Machine-learning estimates, not calculations

| Crystal | Theory | Remark | Work of separation [J/m²] |
|---|---|---|---|
| β-Ta2N(11-2-1)/rhombohedral PdCoO2(0001) | ML-estimated r2SCAN+rVV10 | - | 5.46 |
| Be(0001) on NiGe(011) (MnP structure) | ML-estimated r2SCAN+rVV10 | this method has passed no lab check, and failed one on pairs that react | 2.03 |
| I4/mcm RbN3(001) on Pnnm RuSb2(010) | ML-estimated r2SCAN+rVV10 | - | 0.67 |
| cubic NiAl(110)/cubic Laves phase PrPt2(110) | ML-estimated r2SCAN+rVV10 | - | 3.05 |